| Compound | Space group | Case | Functional | Remark | Result |
|---|---|---|---|---|---|
| amorphous Ge60Al34La6 oxide | - | - | ML-r2SCAN meta-GGA | a learned potential made the glass | formation energy per atom -2.53 eV/atom |
| Ag (111) in contact with Ca-terminated orthorhombic perovskite-structured CaZrO$_{3}$ (010) | - | - | ML-r²SCAN+rVV10 with HSE06 band edges | - | Schottky barrier to the conduction band 2.54 eV |
| orthorhombic Cd$_{2}$GeAs$_{4}$ | Pnma | point defect F$_{\mathrm{i}}$ | an ML model of the study of a defect (r²SCAN, against HSE06's band edges) | further charges may be stable | ΔE$_{f}$ of the defect at midgap under optimal growth conditions for its formation 0.87 eV |
| O-terminated diamond (001) with a CoAl overlayer | - | - | ML-r2SCAN meta-GGA | - | interface energy per unit area -2.99 J/m^2 |
| Na3ReSe3 | P21/c | (10-4) surface, from the bulk band edges | ML-r²SCAN+rVV10 | - | E$_{vac}$ − E$_{VBM}$ 3.88 eV |
| tetragonal Li$_{8}$N$_{2}$Se | I4$_{1}$md | point defect Cl$_{\mathrm{Li}}$ | ML-HSE06 hybrid DFT | further charges may be stable | charge-state transition level (0/+1) referenced to the VBM 1.02 eV |
| junction between Ag$_{0.5}$K$_{0.5}$NbO$_{3}$ and NaNb$_{0.75}$Ta$_{0.25}$O$_{3}$, pseudomorphic on Ba$_{0.5}$Pb$_{0.5}$Hf$_{0.25}$Ti$_{0.75}$O$_{3}$(001) | - | - | an ML model of a dielectric-dependent hybrid with spin–orbit coupling | this method failed a lab check | valence band offset (K$_{0.5}$Ag$_{0.5}$NbO$_{3}$ relative to NaTa$_{0.25}$Nb$_{0.75}$O$_{3}$) 0.27 eV |
| monoclinic PbGe$_{7}$W$_{8}$S$_{32}$ | C2 | - | ML-r²SCAN+U | - | bulk elastic modulus 24.2 GPa |